At the ML-DFT (r2SCAN) level, Hf₅Sr (P2₁/m, No. 11) shows a R(550 nm) of 52 %.
According to ML-DFT (r2SCAN), Zr8Sc4Ti3Cr6Au6 (R-3m) has a R(550 nm) of 54 %.
At the ML-DFT (r2SCAN) level, HfPdAg (P4/nmm) shows a R(550 nm) of 45 %.
According to ML-DFT (r2SCAN), Al₄Sc₉ThZr₃ (I4/mmm, No. 139) has a R(550 nm) of 55 %.
At the ML-DFT (r2SCAN) level, YBi2TaO8 (Cmmm) shows a R(550 nm) of 18 %.
According to ML-DFT (r2SCAN), CoGa₃Hf₂ (Cm, No. 8) has a R(550 nm) of 48 %.
According to ML-DFT (r2SCAN), V5Mn2Nb5 (C2/m) has a R(550 nm) of 59 %.
According to ML-DFT (r2SCAN), Au₂P₂Sn (Cmcm, No. 63) has a R(550 nm) of 48 %.
At the ML-DFT (r2SCAN) level, Yb8Tl2In (C2/m) shows a R(550 nm) of 58 %.
At the ML-DFT (r2SCAN) level, Ga₂Ni₅Rh (Pbam, No. 55) shows a R(550 nm) of 66 %.
According to ML-DFT (r2SCAN), AuO₂ (Fd3̄m, No. 227) has a R(550 nm) of 22 %.
According to ML-DFT (r2SCAN), Ca₂IrSr (Cmcm, No. 63) has a R(550 nm) of 49 %.
According to ML-DFT (r2SCAN), CaMgPdZn₂ (Imm2, No. 44) has a R(550 nm) of 77 %.
At the ML-DFT (r2SCAN) level, BBa₂Pd₂ (Fdd2, No. 43) shows a R(550 nm) of 43 %.
According to ML-DFT (r2SCAN), Sb₂SeY₃ (I4/mmm, No. 139) has a R(550 nm) of 34 %.
At the ML-DFT (r2SCAN) level, Cr₂PPt₈ (P4/mmm, No. 123) shows a R(550 nm) of 61 %.
At the ML-DFT (r2SCAN) level, La3Er6FeSn3Ru2 (P4/mmm) shows a R(550 nm) of 47 %.
According to ML-DFT (r2SCAN), TiTaMn4 (R3m) has a R(550 nm) of 58 %.
At the ML-DFT (r2SCAN) level, ScCu (Cmcm) shows a R(550 nm) of 55 %.
According to ML-DFT (r2SCAN), Bi₃MnRu₂Ti₃ (P6̄2m, No. 189) has a R(550 nm) of 55 %.
At the ML-DFT (r2SCAN) level, Al₃AuNi₂Zr₃ (P6̄2m, No. 189) shows a R(550 nm) of 57 %.
According to ML-DFT (r2SCAN), AlCuRhAu2 (P4/mmm) has a R(550 nm) of 54 %.
According to ML-DFT (r2SCAN), Ca₃Pd₄Si₂ (C2/m, No. 12) has a R(550 nm) of 55 %.
At the ML-DFT (r2SCAN) level, Co₂GeP (P2₁/c, No. 14) shows a R(550 nm) of 51 %.